Task: estimate the ML-r2SCAN with HSE06's shift result for melt-quenched amorphous La₀.₃₉Hf₀.₃₄Ti₀.₂₇O₁.₈₁ (remark: a learned potential made the glass; this method failed a lab check).
Answer: predicted E_Tauc 4.6 eV

Q: What does ML-r2SCAN with HSE06's shift give for amorphous Sc76Zr12Al12 oxide (remark: a learned potential made the glass; this method failed a lab check)?
A: The predicted E_Tauc is 5.4 eV.